1. Ru(10-11)/1L ZrS3: ML-r2SCAN+rVV10 unrelaxed work of separation 4.21 J/m²